Surrogate-model predictions

We ran ML-estimated HSE06 on an interstitial O atom immediately neighbouring C occupying one O site in bixbyite In2O3 and found that its binding energy with pair and constituents neutral is 3.83 eV. We ran surrogate HSE06 on La replacing a Sn atom next to substitutional Na on the Sn sublattice in rutile SnO2 (space group P42/mnm) and found that its binding energy when E_F lies at mid-gap is 0.6 eV. We ran ML-predicted HSE06 on C at a site normally held by Zr directly beside Sn on the Zr sublattice in baddeleyite (ZrO2) and found that its binding energy (attraction positive) for C_Zr(+2) + Sn_Zr(0) → C_Zr–Sn_Zr(+2) is 0.6 eV. We ran surrogate HSE06 on the first-neighbour pair formed by Hf substituting for Ga and interstitial H in α-GaN and found that its charge-conserving binding energy for Hf_Ga(+1) + H_i(-1) → Hf_Ga–H_i(0) is 1.19 eV. We ran ML-predicted HSE06 on a F_i interstitial beside a Se_P substitution in cubic InP (space group F-43m) and found that its binding energy with pair and constituents neutral is 1.54 eV. We ran estimated HSE06 on the nearest-neighbour configuration of Ca on the Ga sublattice and Ni at an interstitial site in zinc-blende GaAs (space group F-43m) and found that its binding energy for Ca_Ga(-1) + Ni_i(+1) → Ca_Ga–Ni_i(0) is 0.53 eV. We ran ML-HSE06 on a nearest-neighbor pair of beryllium at a germanium site and gold replacing a germanium atom in zinc-blende SiGe (space group F-43m) (an ordered alloy) and found that its E_B (neutral) is 0.78 eV. When a complex of iron on the titanium site and interstitial hydrogen in tetragonal SrTiO3 is calculated with surrogate HSE06, the binding energy, neutral complex from neutral partners is 2.64 eV. When a complex of Al substituting for Ge and an extra, interstitial Mn atom in diamond-cubic Ge is calculated with estimated HSE06, the neutral binding energy is 1.21 eV. We ran surrogate HSE06 on the 1NN complex of one Sb atom in place of a host Si atom with the Se-on-Si substitution in diamond cubic Si (space group Fd-3m) and found that its energy gain upon Sb_Si(+1) + Se_Si(+1) → Sb_Si–Se_Si(+2) is -0.23 eV. When interstitial Be next to interstitial Be in cubic Y2O3 (space group Ia-3) is calculated with ML-estimated HSE06, the binding energy at E_F = the conduction band's bottom is 0.31 eV. We ran ML-predicted HSE06 on a nearest-neighbor pair of a N vacancy and a F_N substitution in BN (space group F-43m) and found that its complex binding energy for total charge +1 is 1.43 eV.